Machine-learning estimates (not simulated directly)

tetragonal Sr₂TmPdO₆ (I4/m) by ML-r²SCAN -> ΔH_f -2.44 eV atom⁻¹